Within ML-r²SCAN, monoclinic Pd3Ag2Sc3NaO12 [C2] (calculated at 300 K) is found to have an isotopically pure lattice thermal conductivity of 4.6 W/(m K).